Surrogate-model predictions

monoclinic HfO2, (Nb_{Hf}–Ta_{Hf}) defect complex by ML-predicted hybrid DFT (HSE06) (remark: shallow levels aren't counted) → transition level above valence band (0/-1) 4.75 eV
3C-SiC, In–vacancy pair moving on the Si sublattice, q=+1 by estimated DFT (r2SCAN) → migration barrier 6.79 eV
β-Ga2O3 (space group C2/m), Zn on Ga's site next to interstitial Cr by ML-predicted hybrid DFT (HSE06) → binding energy (positive if they attract) (between neutral defects) 3.55 eV
rutile SnO2, (Cl_{O}–V_{Sn}) defect complex by ML-estimated hybrid DFT (HSE06) → binding energy (positive if they attract) (Cl_O(+2) + v_Sn(0) → Cl_O–v_Sn(+2)) 3.19 eV
zincite (ZnO), (La_{Zn}–Ta_{Zn}) defect complex by ML-predicted hybrid DFT (HSE06) (remark: shallow levels aren't counted) → transition level above valence band (+4/+3) 1.37 eV
h-BN (space group P63/mmc, no. 194), (W_{B}–Ni_{i}) defect complex by ML-predicted hybrid DFT (HSE06) (remark: shallow levels aren't counted) → transition level above valence band (0/-1) 4.38 eV
corundum (Al2O3), (C_{i}–H_{i}) defect complex by estimated hybrid DFT (HSE06) → binding energy (positive if they attract) (C_i(+4) + H_i(+1) → C_i–H_i(+5)) -1.14 eV
diamond-cubic Ge (space group Fd-3m, no. 227), (B_{Ge}–Ba_{Ge}) defect complex by estimated hybrid DFT (HSE06) → binding energy (positive if they attract) (B_Ge(-1) + Ba_Ge(+1) → B_Ge–Ba_Ge(0)) 0.92 eV
wurtzite AlN, diffusion of interstitial Sc, q=+3 by surrogate hybrid DFT (HSE06) → migration barrier 1.71 eV
periclase (MgO), (As_{O}–Br_{O}) defect complex by estimated hybrid DFT (HSE06) → binding energy (positive if they attract) (As_O(-1) + Br_O(-1) → As_O–Br_O(-2)) 0.55 eV
ordered crystalline InGaZnO4, diffusion of interstitial Co, q=+1 by ML-predicted hybrid DFT (HSE06) → migration barrier 0.48 eV
diamond (C), (Pt_{C}–F_{i}) defect complex by estimated hybrid DFT (HSE06) (remark: shallow levels aren't counted) → transition level above valence band (-1/-2) 4.44 eV
cubic Y2O3 (space group Ia-3), B on Y's site next to interstitial Li by ML-hybrid DFT (HSE06) → binding energy (positive if they attract) (B_Y(-2) + Li_i(0) → B_Y–Li_i(-2)) 1.46 eV
alpha-quartz SiO2 (space group P3221), Zn on Si's site next to interstitial F by estimated hybrid DFT (HSE06) (remark: shallow levels aren't counted) → transition level above valence band (+1/0) 0.68 eV
HfZrO4 (space group Pc, no. 7), (Al_{Hf}–W_{Hf}) defect complex, modeled as an ordered alloy by ML-estimated hybrid DFT (HSE06) → binding energy (positive if they attract) (Al_Hf(0) + W_Hf(+2) → Al_Hf–W_Hf(+2)) 0.36 eV
zinc-blende BAs, Nb–vacancy pair moving on the B sublattice, q=+1 by estimated DFT (r2SCAN) → migration barrier 4.18 eV